{"compound": "OTa2", "space_group": "Fd-3m", "system": "migration of the Ta vacancy, path: the easiest", "method": "ML-r2SCAN on a learned potential's paths", "activation barrier for hopping [eV]": 2.2}
{"compound": "Sb", "space_group": "Fm-3m", "system": "migration of the Sb interstitial, path: the easiest", "method": "ML-r2SCAN on a learned potential's paths", "activation barrier for hopping [eV]": 0.0}
{"compound": "AlAs8Ge2Hg2P3", "space_group": "C2", "system": "migration of the Hg interstitial, ion charge: 2, path: the easiest", "method": "ML-HSE06 on a learned potential's paths", "activation barrier for hopping [eV]": 0.5}
{"compound": "MgSe", "space_group": "F-43m", "system": "migration of the Mg vacancy, ion charge: 2, path: the easiest", "method": "ML-HSE06 on a learned potential's paths", "activation barrier for hopping [eV]": 0.8}
{"compound": "AuSbTe4", "space_group": "C2/m", "system": "migration of the Au interstitial, path: the easiest", "method": "ML-r2SCAN on a learned potential's paths", "activation barrier for hopping [eV]": 0.4}
{"compound": "Mn5Sb", "space_group": "P6322", "system": "migration of the Mn vacancy, path: the easiest", "method": "ML-r2SCAN on a learned potential's paths", "activation barrier for hopping [eV]": 0.6}
{"compound": "N6Ti", "space_group": "Fddd", "system": "migration of the Ti vacancy, ion charge: 2, path: the easiest", "method": "ML-HSE06 on a learned potential's paths", "activation barrier for hopping [eV]": 2.2}
{"compound": "Se3Y2", "space_group": "Fddd", "system": "migration of the Y interstitial, ion charge: 3, path: the easiest", "method": "ML-HSE06 on a learned potential's paths", "activation barrier for hopping [eV]": 2.1}
{"compound": "GaInO4Zn", "space_group": "P-1", "system": "migration of the O vacancy, ion charge: -2, path: the easiest", "method": "ML-HSE06 on a learned potential's paths", "activation barrier for hopping [eV]": 1.2}
{"compound": "Cu3N", "space_group": "Pm-3m", "system": "migration of the Cu interstitial, ion charge: 1, path: the easiest", "method": "ML-HSE06 on a learned potential's paths", "activation barrier for hopping [eV]": 0.8}
{"compound": "La2InN", "space_group": "P63/mmc", "system": "N migration by the vacancy mechanism, path: the easiest", "method": "ML-r2SCAN on a learned potential's paths", "activation barrier for hopping [eV]": 1.6}
{"compound": "Cd4SeTe3", "space_group": "P-43m", "system": "migration of the Se interstitial, path: the easiest", "method": "ML-r2SCAN+rVV10 on a learned potential's paths", "activation barrier for hopping [eV]": 0.5}